Surrogate-model predictions

Compound & Method & Remark & Result \\
\hline
KDyS$_{2}$(0001) covered by Na$_{2}$PtO$_{2}$(011) & surrogate r2SCAN+rVV10 & - & work of interfacial separation 0.7 J/m2 \\
BaBr$_{2}$(100) covered by Al(111) & surrogate r2SCAN+rVV10 & this method failed a lab check: work of separation & work of interfacial separation 0.3 J/m2 \\
PtCoO$_{2}$(01-12) covered by CoSi$_{2}$(110) & surrogate r2SCAN+rVV10 & - & work of interfacial separation 2.8 J/m2 \\
TiN(001)/VN(110) (rock salt type) stack & surrogate r2SCAN+rVV10 & this method has passed no lab check, and failed one on pairs that react & work of separation (WoS) 2.4 J/m2 \\
Ce(111)/PtSi(111) (MnP type) stack & surrogate r2SCAN+rVV10 & this method has passed no lab check, and failed one on pairs that react & work of separation (WoS) 3.2 J/m2 \\
Hf(0001) covered by ZrNi$_{3}$(10-10) & surrogate r2SCAN+rVV10 & - & work of interfacial separation 4.9 J/m2 \\
NiAs(10-10) covered by Au(100) & surrogate r2SCAN+rVV10 & - & work of interfacial separation 1.8 J/m2 \\
WB$_{2}$(0001) covered by TiRe(100) & surrogate r2SCAN+rVV10 & - & work of interfacial separation 6.3 J/m2 \\
Hf$_{2}$S(10-10) covered by Al(111) & surrogate r2SCAN+rVV10 & - & work of interfacial separation 2.1 J/m2 \\
HoNiSb(110) covered by CdTe(110) & surrogate r2SCAN+rVV10 & - & work of interfacial separation 1.5 J/m2 \\
CoSn(10-10) covered by CrB(111) & surrogate r2SCAN+rVV10 & - & work of interfacial separation 3.2 J/m2 \\
P-6m2 MoP(10-11) on F-43m GaSb(110) & surrogate r2SCAN+rVV10 & this method failed a lab check: work of separation & work of interfacial separation 1.9 J/m2 \\